Output of a DFT surrogate for known or invented materials.

- BiSb3Te6 [R3m], Bi and Sb on each other's sites, charge: 0: ML-r2SCAN+rVV10 energy required to interchange two atoms on nearby lattice sites -0.07 eV
- ZnPdO2 [R-3m], zinc–palladium anti-site defect pair, charge: 0: ML-r2SCAN+U energy required to interchange two atoms on nearby lattice sites 0.72 eV
- MgCu3Zn3 [I-43m], copper–magnesium anti-site defect pair, charge: 0: ML-r2SCAN energy required to interchange two atoms on nearby lattice sites 0.60 eV
- Mg5InSb4 [P2/m], indium–magnesium anti-site defect pair, charge: 0: ML-r2SCAN energy required to interchange two atoms on nearby lattice sites 0.21 eV
- RuBrF4 [P1], fluorine–ruthenium anti-site defect pair, charge: 0: ML-r2SCAN energy required to interchange two atoms on nearby lattice sites 4.55 eV
- Y2Cr3Si4 [P21/c], chromium–yttrium anti-site defect pair, charge: 0: ML-r2SCAN energy required to interchange two atoms on nearby lattice sites 2.40 eV
- Sr3Al2Ge2 [F-43m], germanium–aluminum anti-site defect pair, charge: 0: ML-r2SCAN energy required to interchange two atoms on nearby lattice sites 0.83 eV
- Fe3AgAu2 [P4/mmm], silver–gold anti-site defect pair, charge: 0: ML-r2SCAN energy required to interchange two atoms on nearby lattice sites -0.04 eV